Machine-learning estimates, not calculations

sphalerite SeZn, (Ga<sub>Zn</sub> + Se<sub>i</sub>) complex by ML-hybrid DFT (HSE06) (remark: shallow levels aren't counted) → (+/-) defect level above the top of the valence band 2.23 eV
4H-CSi, substitutional vanadium on the Si site neighboring a Be interstitial defect by estimated hybrid DFT (HSE06) (remark: shallow levels aren't counted) → (2+/+) defect level above the top of the valence band 0.71 eV
β-Ga<sub>2</sub>O<sub>3</sub>, (Ta<sub>Ga</sub> + Ni<sub>i</sub>) complex by ML-predicted hybrid DFT (HSE06) (remark: shallow levels aren't counted) → (4+/3+) defect level above the top of the valence band 1.88 eV
ferroelectric orthorhombic HfO<sub>2</sub>, (Lu<sub>Hf</sub> + N<sub>O</sub>) complex by surrogate hybrid DFT (HSE06) (remark: shallow levels aren't counted) → (+/0) defect level above the top of the valence band 1.97 eV
rhombohedral AlLaO<sub>3</sub>, (In<sub>La</sub> + N<sub>i</sub>) complex by ML-estimated hybrid DFT (HSE06) (remark: shallow levels aren't counted) → (0/-) defect level above the top of the valence band 2.69 eV
cuprite (Cu<sub>2</sub>O), (Br<sub>O</sub> + V<sub>O</sub>) complex by ML-predicted hybrid DFT (HSE06) (remark: shallow levels aren't counted) → (+/-) defect level above the top of the valence band 1.19 eV
cubic AsB, (Cl<sub>As</sub> + V<sub>B</sub>) complex by estimated hybrid DFT (HSE06) (remark: shallow levels aren't counted) → (0/-) defect level above the top of the valence band 0.78 eV
B4 OZn, (Al<sub>Zn</sub> + Ge<sub>Zn</sub>) complex by ML-predicted hybrid DFT (HSE06) (remark: shallow levels aren't counted) → (3+/2+) defect level above the top of the valence band 1.93 eV
HfO<sub>4</sub>Si in I4<sub>1</sub>/amd, (B<sub>Hf</sub> + P<sub>Si</sub>) complex by estimated hybrid DFT (HSE06) (remark: shallow levels aren't counted) → (0/2-) defect level above the top of the valence band 5.63 eV
sapphire (Al<sub>2</sub>O<sub>3</sub>), (C<sub>Al</sub> + Mn<sub>Al</sub>) complex by ML-estimated hybrid DFT (HSE06) (remark: shallow levels aren't counted) → (2+/+) defect level above the top of the valence band 1.89 eV
alpha-quartz GeO2 in P3121, Nb on Ge's site next to interstitial Ni by ML-predicted hybrid DFT (HSE06) (remark: shallow levels aren't counted) → (3+/2+) defect level above the top of the valence band 1.64 eV
wurtzite GaN, (Cu<sub>Ga</sub> + P<sub>N</sub>) complex by ML-predicted hybrid DFT (HSE06) (remark: shallow levels aren't counted) → (3+/2+) defect level above the top of the valence band 0.41 eV